| Formula | Space group | System | Functional | Remark | Result |
|---|---|---|---|---|---|
| NiK$_4$P$_{11}$S$_{15}$ | P-6m2 | - | ML-DFT-r2SCAN | - | electronic permittivity by r2SCAN 4.5 |
| AlRbO$_2$ | R-3m | (01-15) surface plane | ML-DFT-r2SCAN | - | ionization energy 3.1 eV |
| Y$_6$AsN$_2$S$_2$ | C2/m | (001) surface plane | ML-DFT-r2SCAN | - | surface energy 1.1 J/m2 |
| Si0.28125Ge0.71875/Si0.8125Ge0.1875 on Ge(110) | - | - | ML-HSE06 with spin–orbit coupling | this method failed a lab check | electron barrier from the first layer into the second -0.3 eV |
| Fe$_6$Ga$_4$Zn$_3$V$_5$Sr$_3$ | P-6m2 | - | ML-DFT-r2SCAN | - | formation energy -0.1 eV/atom |
| Cr$_2$Ga$_2$K$_2$O$_7$ | P-3m1 | - | ML-DFT-r2SCAN | - | electronic permittivity 3.7 |
| Li4PdSnO6 | C2 | - | ML-DFT-r2SCAN | - | estimated band gap 2.4 eV |
| Li3PdSc3O8 | R-3m | - | ML-DFT-r2SCAN | - | bulk modulus 103 GPa |